At the ML-r²SCAN+rVV10 with HSE06 band edges level, the interface between Pd(111) and Li2SiO3(100) shows an n-type SBH of 4.01 eV.